# Output of a DFT surrogate for possibly hypothetical materials

crystal; functional; remark; predicted Eg excluding tail states [eV]
non-crystalline Ge63S14Se13Si10; ML-r2SCAN+D3; a learned potential made the glass; 1.34